Output of a DFT surrogate for known or invented materials

K2AsO3F (space group Cc) by ML-DFT-HSE06 => ε_inf 2.22